Learned estimates of DFT results for possibly hypothetical materials (not first-principles results)

[ML-r2SCAN] CaGe2B6 (R3m) (remark: without LO-TO splitting): highest phonon wavenumber at q = 0 (without LO–TO splitting) = 989 1/cm
[ML-r2SCAN] AlS5SeWZr2 (No. 24) (remark: without LO-TO splitting): highest phonon wavenumber at q = 0 (without LO–TO splitting) = 422 1/cm
[ML-r2SCAN] InO6RhSr3 (No. 167) (remark: without LO-TO splitting): highest phonon wavenumber at q = 0 (without LO–TO splitting) = 588 1/cm
[ML-r2SCAN] Ba2O8SrV2 (No. 51) (remark: without LO-TO splitting): highest phonon wavenumber at q = 0 (without LO–TO splitting) = 906 1/cm